UCuLiS$_3$ (space group Cmcm) by ML-r2SCAN+rVV10 -> energy of the next conduction band above the lowest one 0.06 eV
Ge$_5$H$_{11}$Sb (space group P2$_1$/c) by ML-r2SCAN+rVV10 -> energy of the next conduction band above the lowest one 0.03 eV
Ca$_4$CdTe$_5$ (space group P3m1) by ML-r2SCAN+rVV10 -> energy of the next conduction band above the lowest one 0.26 eV
Ba$_4$C$_2$HCl (space group R$\bar{3}$m) by ML-r2SCAN+rVV10 -> energy of the next conduction band above the lowest one 0.30 eV
Sr3Ga2P4 (space group C2/c) by ML-r²SCAN -> energy of the next conduction band above the lowest one 0.09 eV
Er$_6$CsS$_8$ClO$_{11}$ (space group P$\bar{1}$) by ML-r²SCAN -> energy of the next conduction band above the lowest one 0.23 eV
AuBi$_2$SnY$_3$S$_9$ (space group Pnma) by ML-r2SCAN+rVV10 -> energy of the next conduction band above the lowest one 0.00 eV
Zn$_4$Ag$_3$KCl$_{12}$ (space group Im$\bar{3}$) by ML-r²SCAN -> energy of the next conduction band above the lowest one 1.44 eV
Mn3Al2TcPo4Os (space group P21) by ML-r2SCAN+rVV10 -> energy of the next conduction band above the lowest one 0.09 eV
NaYSe$_2$O$_6$ (space group Pna2$_1$) by ML-r²SCAN -> energy of the next conduction band above the lowest one 0.00 eV
Bi$_2$Sr$_6$PN (space group P2$_1$/c) by ML-r2SCAN+rVV10 -> energy of the next conduction band above the lowest one 0.32 eV
TaBiOF$_6$ (space group Aem2) by ML-r²SCAN -> energy of the next conduction band above the lowest one 0.11 eV
ordered Cs$_{0.5}$Rb$_{0.5}$NaAgP (space group Pm) by ML-r2SCAN+rVV10 -> energy of the next conduction band above the lowest one 0.48 eV
BaCdO2 (space group Pna21) by ML-r²SCAN -> energy of the next conduction band above the lowest one 1.86 eV
AlGe$_{10}$BiO$_{23}$ (space group P2$_1$/c) by ML-r²SCAN -> energy of the next conduction band above the lowest one 0.64 eV
SnTl$_3$Li$_3$Cl$_8$ (space group R$\bar{3}$m) by ML-r2SCAN+rVV10 -> energy of the next conduction band above the lowest one 0.61 eV
Pd$_2$ZnO$_4$ (space group Pbcm) by ML-r²SCAN -> energy of the next conduction band above the lowest one 0.04 eV
BiSbO$_3$ (space group C2/c) by ML-r²SCAN -> energy of the next conduction band above the lowest one 0.35 eV
MgScCBr (space group P6$_3$mc) by ML-r²SCAN -> energy of the next conduction band above the lowest one 0.50 eV
ThK$_2$Cl$_8$ (space group C2/m) by ML-r2SCAN+rVV10 -> energy of the next conduction band above the lowest one 1.28 eV
Mg$_5$SrCl$_{12}$ (space group C2/m) by ML-r2SCAN+rVV10 -> energy of the next conduction band above the lowest one 0.73 eV
Th$_4$H$_8$Br$_2$O (space group C2/c) by ML-r2SCAN+rVV10 -> energy of the next conduction band above the lowest one 0.08 eV
C19H16GaOS (space group C2/c) by ML-r2SCAN+rVV10 -> energy of the next conduction band above the lowest one 0.03 eV
IrLiTl$_2$F$_6$ (space group Fm$\bar{3}$m) by ML-r²SCAN -> energy of the next conduction band above the lowest one 0.67 eV
NdAgAs$_4$O$_{12}$ (space group P2$_1$) by ML-r²SCAN -> energy of the next conduction band above the lowest one 1.19 eV
YBi$_2$Na$_3$S$_6$ (space group C2/m) by ML-r²SCAN -> energy of the next conduction band above the lowest one 0.43 eV
Sr$_6$O$_{10}$B$_3$F (space group Pbcm) by ML-r²SCAN -> energy of the next conduction band above the lowest one 0.59 eV
Be4SiS6 (space group Cc) by ML-r²SCAN -> energy of the next conduction band above the lowest one 0.28 eV
C12H17Sb3O3 (space group P-1) by ML-r2SCAN+rVV10 -> energy of the next conduction band above the lowest one 0.07 eV
ZrTi$_2$Ca$_3$N$_6$ (space group C2/m) by ML-r²SCAN -> energy of the next conduction band above the lowest one 0.88 eV
As$_2$Ru$_4$Se$_6$S$_7$ (space group Pnma) by ML-r²SCAN -> energy of the next conduction band above the lowest one 0.01 eV
CdBeSe2 (space group Pna21) by ML-r²SCAN -> energy of the next conduction band above the lowest one 0.61 eV